Predictions of a model fitted to DFT for known or invented materials (not simulated directly):

Mg7Ag5Sn (P42/mmc) was studied in ML-r²SCAN, where its imaginary relative permittivity (2nk) at 633 nm equals 17.2.
rhombohedral NiCa$_2$Bi$_4$ (R$\bar{3}$m, no. 166) was studied in ML-r2SCAN+rVV10, where its imaginary relative permittivity (2nk) at 633 nm equals 9.5.
Within ML-r²SCAN, EuRu5 (P6/mmm) is found to have an imaginary relative permittivity (2nk) at 633 nm of 32.5.
tetragonal La$_2$Ni$_3$RhSi$_4$ (P$\bar{4}$m2, no. 115) was studied in ML-r²SCAN, where its imaginary relative permittivity (2nk) at 633 nm equals 14.8.
Within ML-r²SCAN, Rh4Ir2Pt3 (C2/m) is found to have an imaginary relative permittivity (2nk) at 633 nm of 31.3.
Within ML-r²SCAN, hexagonal BaPdPb (P$\bar{6}$2m, no. 189) is found to have an imaginary relative permittivity (2nk) at 633 nm of 14.6.
tetragonal Zr$_3$Pd$_2$Ag (P4/mmm, no. 123) was studied in ML-r²SCAN, where its imaginary relative permittivity (2nk) at 633 nm equals 9.5.
ErPtSn (P-62m) was studied in ML-r²SCAN, where its imaginary relative permittivity (2nk) at 633 nm equals 22.2.
Within ML-r²SCAN, Ba7Y42In7Co3Ir (P4/mmm) is found to have an imaginary relative permittivity (2nk) at 633 nm of 15.7.
Within ML-r²SCAN, Y4GaRu2Cu (R-3m) is found to have an imaginary relative permittivity (2nk) at 633 nm of 12.9.
tetragonal Ba$_2$CrO$_2$F$_2$ (I4/mmm, no. 139) was studied in ML-r²SCAN, where its imaginary relative permittivity (2nk) at 633 nm equals 0.4.
Ba4SbIrPd3Ru (Pm) was studied in ML-r²SCAN, where its imaginary relative permittivity (2nk) at 633 nm equals 14.2.
Within ML-r²SCAN, orthorhombic CoNi$_4$PdB$_2$ (Pmn2$_1$, no. 31) is found to have an imaginary relative permittivity (2nk) at 633 nm of 20.2.
triclinic Tb$_3$Zr$_2$Zn$_3$In$_2$As$_{10}$Au$_5$ (P1, no. 1) was studied in ML-r²SCAN, where its imaginary relative permittivity (2nk) at 633 nm equals 19.1.
tetragonal Hf$_4$CuP (P4/mcc, no. 124) was studied in ML-r²SCAN, where its imaginary relative permittivity (2nk) at 633 nm equals 19.5.
monoclinic YTiPd$_4$ (C2/m, no. 12) was studied in ML-r²SCAN, where its imaginary relative permittivity (2nk) at 633 nm equals 18.5.
Within ML-r²SCAN, tetragonal Sc$_4$WN$_4$ (I4/m, no. 87) is found to have an imaginary relative permittivity (2nk) at 633 nm of 10.4.
cubic GdZr$_6$In$_{27}$Co$_4$Ge (F$\bar{4}$3m, no. 216) was studied in ML-r²SCAN, where its imaginary relative permittivity (2nk) at 633 nm equals 29.1.
Within ML-r²SCAN, tetragonal Mn$_2$GaAl (P4/mmm, no. 123) is found to have an imaginary relative permittivity (2nk) at 633 nm of 17.6.
Within ML-r2SCAN+rVV10, cubic Sr$_6$Bi$_2$PS (Fm$\bar{3}$m, no. 225) is found to have an imaginary relative permittivity (2nk) at 633 nm of 2.3.
Y6Pt2Se3Te (C2/m) was studied in ML-r²SCAN, where its imaginary relative permittivity (2nk) at 633 nm equals 4.5.
Within ML-r²SCAN, tetragonal La$_2$Au$_3$GaRu$_4$ (P$\bar{4}$m2, no. 115) is found to have an imaginary relative permittivity (2nk) at 633 nm of 24.5.
tetragonal PdAuPb$_4$ (I422, no. 97) was studied in ML-r²SCAN, where its imaginary relative permittivity (2nk) at 633 nm equals 24.4.
Within ML-r²SCAN, orthorhombic Th$_2$Fe$_3$Si$_3$ (Ibam, no. 72) is found to have an imaginary relative permittivity (2nk) at 633 nm of 18.8.